Surrogate-model predictions for real and hypothetical materials:

NaSrCaF5 in P212121, (010) surface by ML-r2SCAN → E_surf 0.57 J m-2
amorphous Ga21Se39Te40 by ML-r2SCAN with HSE06's shift (remark: a learned potential made the glass; this method failed a lab check) → predicted Tauc band gap 0.81 eV
NiMgO2 in C2/m by ML-r2SCAN → bulk modulus 188 GPa
BL CdFeCl4 by ML-r2SCAN+rVV10 (remark: this method failed a lab check) → work of adhesion 0.212 J m-2